Al10In3Po2Sb12N(100) (P1) | ML-r²SCAN+rVV10 | γ_surf 0.61 J/m^2
Hf3Bi(100) (P42/n) | ML-r2SCAN | γ_surf 1.34 J/m^2
Be2GaAsN4 (Pmn21), (010) surface | ML-r2SCAN | γ_surf 1.21 J/m^2
KBaBi(10-11) (P-62m) | ML-r2SCAN | γ_surf 0.42 J/m^2